Estimated by a model fitted to DFT

crystal & space group & case & method & remark & result \\
\hline
zinc-blende gallium monoarsenide & - & Ga–Cd defect pair (Ga$_{\mathrm{As}}$–Cd$_{\mathrm{Ga}}$) & ML-estimated HSE06 & shallow levels aren't counted & transition level below conduction band (0/-1) 0.87 eV \\
alpha-quartz germanium(IV) oxide & #152 & Y–Mn defect pair (Y$_{\mathrm{Ge}}$–Mn$_{\mathrm{Ge}}$) & surrogate HSE06 & shallow levels aren't counted & transition level below conduction band (-1/-2) 0.68 eV \\
monoclinic hafnium(IV) oxide & #14 & K–Si defect pair (K$_{\mathrm{i}}$–Si$_{\mathrm{Hf}}$) & ML-predicted HSE06 & shallow levels aren't counted & transition level below conduction band (+1/0) 1.16 eV \\
zinc-blende Si$_{0.5}$Ge$_{0.5}$ & - & O–Bi defect pair (O$_{\mathrm{i}}$–Bi$_{\mathrm{Si}}$), an ordered alloy & ML-estimated HSE06 & shallow levels aren't counted & transition level below conduction band (+1/-1) 0.07 eV \\